Machine-learning estimates, not calculations

Task: estimate the ML-r²SCAN+rVV10 result for I4_1/a SrZnF4(112) on a P-6m2 InSe(0001) substrate.
Answer: work per unit area to separate the interface into two free surfaces 0.3 J/m²

Q: What does ML-r²SCAN+rVV10 give for P42/n Hf3Ge(100) on Fm-3m LuS(100)?
A: The work per unit area to separate the interface into two free surfaces is 2.4 J/m².

Q: What does ML-r²SCAN+rVV10 give for the SiO2(111) (α-cristobalite type)–TiN(001) interface (remark: this method failed a lab check: a work of adhesion's change between two substrates)?
A: The reversible work per unit area to separate the interface into two free surfaces is 1.5 J/m².

Task: estimate the ML-r²SCAN+rVV10 result for P4/mmm MnPt(001) on a P6_3/mmc Nb4AlC3(0001) substrate.
Answer: work per unit area to separate the interface into two free surfaces 4.4 J/m²

Q: What does ML-r²SCAN+rVV10 give for P6_3/mmc Ta2GaC(0001) on a R-3 SbI3(01-12) substrate (remark: this method failed a lab check: work of separation)?
A: The work per unit area to separate the interface into two free surfaces is 2.1 J/m².

Q: What does ML-r²SCAN+rVV10 give for I4/mmm BaO2(110) on a Fm-3m Na2Te(110) substrate?
A: The work per unit area to separate the interface into two free surfaces is 0.3 J/m².

Task: estimate the ML-r²SCAN+rVV10 result for Pm-3n Nb3Au(111) on a Pnma TiSi(001) substrate.
Answer: work per unit area to separate the interface into two free surfaces 3.9 J/m²

Task: estimate the ML-r²SCAN+rVV10 result for P4_2/mnm IrO2(100) on an I4/mmm OsAl2(101) substrate (remark: this method failed a lab check: work of separation).
Answer: work per unit area to separate the interface into two free surfaces 4.9 J/m²